scandium zinc yttrium silicon oxide glass (Zn/(Sc+Zn+Y+Si) = 0.34, Y/(Sc+Zn+Y+Si) = 0.13, Si/(Sc+Zn+Y+Si) = 0.05) | ML-r²SCAN (remark: a learned potential made the glass) | static dielectric constant ε0 17.2
amorphous Hf72Zn16Al12 oxide | ML-r²SCAN+rVV10 (remark: a learned potential made the glass) | Young's modulus of elasticity 144 GPa
La4As2P4O19 (P1, triclinic), neutral arsenic-site vacancy, As-rich regime | ML-r²SCAN | defect formation enthalpy ΔHf 4.35 eV
MoCu6Al5MnTi2 (C2/m, monoclinic) | ML-r²SCAN | predicted electronic band gap 0.00 eV
thallium(III) bromide (P-1, triclinic) | ML-r²SCAN+rVV10 | E_form -0.54 eV per atom
Mn2NaSbSe4 (P21212, orthorhombic) | ML-r²SCAN | compression modulus 30.7 GPa
Rh2ErB2 (C2/c, monoclinic), (310) surface plane | ML-r²SCAN | work function Φ 4.28 eV
LiMgIn (P3m1), (11-20) surface | ML-GGA-PBEsol | work function Φ 3.92 eV
Y2In on CdZnTe2(110) | ML-r²SCAN | areal energy density of the interface -1.09 J/m²
MgDy4S7 (Cm, monoclinic), (011) surface plane | ML-r²SCAN+rVV10 | E_surf 0.86 J/m²
PdK2Si6O15 (P-1, triclinic) | ML-r²SCAN (remark: without LO-TO splitting) | highest phonon wavenumber at q = 0 (without LO–TO splitting) 1186 cm^-1
GaTaY3DyO10 (Cmcm, orthorhombic) | ML-DD-RSH-CAM with spin-orbit coupling (remark: 4f levels left out) | predicted electronic band gap 6.38 eV
silicon aluminum germanium oxide glass (Si0.81Al0.14Ge0.05O1.93) | ML-r²SCAN with HSE06's shift (remark: a learned potential made the glass; this method failed a lab check) | predicted Tauc optical gap 6.33 eV
potassium yttrium carbonate (C2/c, monoclinic), oxygen-site vacancy, under the most favorable growth conditions for the defect | ML-r²SCAN with HSE06 band edges (remark: further charges may be stable) | formation energy with the Fermi level at midgap 2.09 eV
Ga2LiSbTe2 (C2, monoclinic) | ML-HSE | predicted electronic band gap 1.63 eV
Zn(0001) on BaSO4(001) (baryte structure) | ML-r²SCAN+rVV10 with HSE06 band edges | ΦBn 3.96 eV
Sn7Zn2S16 (I-42m, tetragonal), (100) surface plane | ML-r²SCAN | E_surf 0.35 J/m²
PbS2 (Pbcn) | ML-r²SCAN | average linear thermal expansivity at room temperature 15.7 ppm/°C
Pmmn Ag3Sn(100) on P-3m1 CaZn2P2(0001) | ML-r²SCAN+rVV10 with HSE06 band edges (remark: this method failed a lab check) | ΦBn 1.05 eV
MgNa2SeS (P3m1, trigonal) | ML-r²SCAN | shear modulus 20.0 GPa
YBa2O3F (R3m, rhombohedral) | ML-r²SCAN | E_form -3.43 eV per atom
Pb in Ti at 500 K | ML-r²SCAN | free energy change per solute atom on segregation from the bulk to grain boundaries -0.35 eV
CuBr(110) [F-43m] deposited on Ti2O3(01-12) [R-3c], coincidence cell 2 | ML-r²SCAN+rVV10 (remark: this method failed a lab check) | ideal work of separation (W_sep) 0.87 J/m²
GaNi2P (P21/c, monoclinic) | ML-r²SCAN | E_form -0.48 eV per atom